NiGa2GeO6 in R3 | ML-r2SCAN+U | speed of longitudinal sound waves: 7.58 km/s
Ti2Al4CuPt3 in R3m | ML-DFT-r2SCAN | electronic density of states at the Fermi level N(E_F): 0.446 per eV per atom
Lu4N2Se3 in C2/m, at 300 K | ML-DFT-r2SCAN | wave-like tunneling share of κ_L in percent: 2.1
dimolybdenum phosphide (Mo2P) in P-3m1 | ML-DFT-r2SCAN | F_vib including zero-point energy at 600 K: -101 meV atom⁻¹
Cu2Zn7Ga2 in R-3c | ML-DFT-r2SCAN | spin polarization P at the Fermi energy: -4 %
I4/mmm TiAl3(112) on Fd-3m C(111) | ML-r2SCAN+rVV10 | interface dipole (ID): -2.28 eV
orthorhombic AgCuS(001) on half-Heusler HoAuSn(110) | ML-r2SCAN+rVV10 with HSE06 band edges (remark: 4f levels left out) | CBO (AgCuS − HoAuSn): 0.51 eV
PtCrVO6 in P-31c | ML-DFT-r2SCAN | average volume per atom: 9.91 Å³ per atom
Sc2AlSiC2N6F3 in P-1 | ML-DFT-HSE06 | predicted band gap with SOC: 4.06 eV
EuCuSbRuO6 in C2/c | ML-DFT-r2SCAN | F_vib including zero-point energy at 298 K: 30 meV atom⁻¹
FrAuCl4 in C2/c | ML-r2SCAN+SOC | spin-splitting parameter α of the valence band: 0.0000 eV Å
LaTiAgSn in F-43m | ML-DFT-r2SCAN | avg. Im ε_inter for λ from 800 to 2500 nm: 31.1
SrGeMoO6 in P42nm | ML-DFT-HSE06 | index of refraction: 2.12
Ge6H13ClN2 in Cmc2_1 | ML-r2SCAN+SOC | r2SCAN E_g w/ SOC: 3.46 eV
monoclinic zinc diarsenide | ML-DFT-r2SCAN | hole-polaron mass m_pol: 0.292 m₀
CCaFe4O7 in Pna2_1 | ML-r2SCAN+U | magnetic polarization J: 0.000 T
Sc3Cu3Zn in C2/m | ML-DFT-r2SCAN | transverse sound velocity: 2.16 km/s
Cs2Pb2(CO3)TeF2 in P-6m2 | ML-DFT-r2SCAN | 44 component of the elastic stiffness tensor in Voigt notation: 10.5 GPa
CaPNO6 in Cm | ML-r2SCAN+rVV10 shifted to the HSE06 gap | Abbe value: 40.6
Sb(OH)Se in P2_1/m | ML-r2SCAN+SOC | VB spin splitting: 0.00 meV
NaSrLaCl6 in P3 | ML-DFT-HSE06 | predicted smallest direct band-gap energy E_g,dir: 6.32 eV
K3Na3Li4Ag2Br12 in C2/m | ML-r2SCAN+SOC | conduction-band spin-splitting coefficient α: 0.0000 eV Å
CuAuTe in C2/m | ML-r2SCAN+rVV10 | spectral reflectance R(λ) at 550 nm: 45.1 %
Ba15O14 in R-3m | ML-DFT-r2SCAN | ρ_0 × λ: 52.4 ×10⁻¹⁶ Ω m²
Zr2CoGe2Ru in F-43m | ML-DFT-r2SCAN | pressure coefficient of the band gap dE_g/dP: -2 meV/GPa
Y2Be2FeHf2O10 in P2_1/m | ML-DFT-HSE06 | α_el: 22.2 Å³ per formula unit
Pt4PSi in P4/mmm | ML-DFT-r2SCAN | ρ_0 × λ: 13.3 ×10⁻¹⁶ Ω m²
Sn3Cu2In3 in C2/m | ML-DFT-r2SCAN | ε″ (interband, 1 eV): 70
CoPdTe6 in R-3 | ML-r2SCAN+rVV10 | spin polarization of the current: 14 %
Sn3O2I2 in Pnma | ML-r2SCAN+rVV10 shifted to the HSE06 gap | refractive index at 589 nm for light polarized along c: 2.84
Sr3Zn9PdO2 in Pmna | ML-DFT-r2SCAN | luminous transmittance of a 10 nm thick film: 34.6 %
Mg2CdZn2Te5 in I-4m2, iron-for-zinc substitution, in the growth that favours it most | ML-r2SCAN+rVV10 with HSE06 band edges (remark: further charges may be stable) | formation energy at the VBM for charge state -1: 2.27 eV